Throughout this document, values are a machine-learned model's estimates of what the named functional would produce, not calculations or measurements. Some random noise has been added.

With the surrogate r2SCAN functional, the work of separation after relaxation for TiN(110) coated with W(110), with fluorine at 0.14 monolayer coverage at the boundary (remark: not checked against measurements) works out to 2.0 J m⁻².
In the case of Cl on Si's site next to interstitial Na in diamond cubic Si (Fd-3m), the Eb (> 0 is attractive) for neutral pair from neutral constituents from surrogate HSE06 is 1.7 eV.
The surrogate HSE06 value of the binding energy (positive if they attract) (between neutral defects) for substitutional N on the Te site neighboring an interstitial Hf atom (N(Te)–Hfᵢ) in cubic ZnTe (F-43m) is about 2.8 eV.
What does surrogate r2SCAN give for the interfacial work of separation of an overlayer of In(101) on Al-terminated Ti2AlN(0001) with 0.29 ML of sulfur at the buried interface (remark: not checked against measurements)? 0.8 J m⁻².
Using surrogate r2SCAN, we find that the segregation energy (final minus initial energy as the dopant leaves the semiconductor interior for the best interface site) for cobalt at an interstitial site at the WGe2/Si(100) interface (remark: an idealized interface) is about -1.8 eV.
For a system consisting of an extra chromium atom between lattice sites in the interfacial region of ScGe/Si(100) (remark: an idealized interface), the surrogate r2SCAN bulk-to-interface segregation energy is -2.34 eV.
Entry for interstitial ruthenium attached to a cluster of three Sb substituted next to a vacancy in Ge (germanium) (remark: all defects neutral): surrogate HSE06 incremental interstitial binding energy = 2.1 eV.
Checked the surrogate HSE06 pair binding energy (neutral defects, positive = bound) for the sulfur–phosphorus complex (S_{i}–P_{O}) in cubic In2O3 and got 1.10 eV.
The surrogate HSE06 data give the binding energy (positive if they attract) (between neutral defects) for a tantalum–chlorine defect pair (Ta_{Si}–Cl_{Si}) in Si-I as 2.2 eV.
